About these data: all values are estimated by a machine-learned model of the named method and are neither calculated nor measured. Some random noise has been added.

For the In_Si substitutional defect at the interface of YGa2 on Si(111) (remark: an idealized interface), estimated r2SCAN gives the segregation energy per atom (most stable interface position minus a position inside the semiconductor) as about -1.37 eV.
With the estimated HSE06 functional, the binding energy (neutral pair relative to its separate neutral parts, positive if bound) for a pair of adjacent defects in zinc-blende GaSb comprising Bi on the Sb sublattice and Ta at a site normally held by Ga works out to 0.3 eV.
Q: What is the estimated HSE06 neutral-pair binding energy (positive when the pair is more stable than its separate neutral parts) for the nearest-neighbour pair of the Nb_i defect and substitutional Cl on the N site in wurtzite AlN? A: 0.3 eV.
The estimated HSE06 data give the neutral-pair binding energy for an extra W atom between lattice sites paired with interstitial Co at nearest-neighbour distance in germanium as about 1.3 eV.
At the estimated r2SCAN level, the work of separation (relaxed, with the impurity staying on whichever surface gives the lower energy) for Nb(110) deposited over Cr at a dose of 1.1e15 cm^-2 on baddeleyite-type HfO2(-111) (remark: not checked against measurements) is 1.48 J/m².
For the binding energy for Bi on the O sublattice and Zr at an interstitial site side by side in Sc2O3 (remark: all defects neutral), the estimated HSE06 value is 3.6 eV.
The estimated r2SCAN result for the dopant segregation energy (best interface site relative to the semiconductor interior, negative if the interface is preferred) of the Li_i defect at an interface site in the Nb3Ge/Si(001) stack (remark: an idealized interface) is -0.88 eV.
For the work of separation (relaxed separated slabs minus the joined interface, per unit area, with the impurity on its preferred side) for the Zn(0001)/Al2O3(0001) (corundum structure) stack with Cl at a coverage of 0.23 ML between the layers (remark: not checked against measurements), the estimated r2SCAN value is 0.2 J/m2.
Within the estimated r2SCAN approximation, the interfacial segregation energy (energy at the preferred interface site, taking the semiconductor interior as zero) for the Si-on-Ge substitution at the boundary between Ge(001) and a film of amorphous TiO2 (remark: an idealized interface; a learned potential made the glass) takes the value -2.1 eV.
The work of separation (relaxed separated slabs minus the joined interface, per unit area, with the impurity on its preferred side) for a film of Pd(001) on polar orthorhombic hafnia-type ZrO2(110) with 10.8 atoms of F per square nanometre at the interface (remark: this method failed a lab check: a work of adhesion's change between two substrates), according to estimated r2SCAN+rVV10, is 1.8 J/m2.
Estimated HSE06 | a pair of adjacent defects in silicon comprising the Pt_i defect and O substituting for Si (remark: all defects neutral) | defect-pair binding energy | 2.4 eV
If estimated r2SCAN is used for Sb at a site normally held by Ge at the interface of Ge(110) with an overlayer of TaSi2 (remark: an idealized interface), the resulting interface segregation energy (lowest-energy interface site minus semiconductor bulk site) is about -1.1 eV.
Modelling the C_Si substitutional defect located at the Si(110)/WNi4 (relaxed from COD 1523560) boundary (remark: an idealized interface) with estimated r2SCAN, one finds that the interfacial segregation energy is -1.21 eV.
